1. trigonal Sr6FeSi10As4Pd3 [P3m1, No. 156]: ML-r²SCAN compression modulus 70 GPa
2. rhombohedral Zn4HfSc3 [R-3m, No. 166]: ML-r²SCAN compression modulus 92 GPa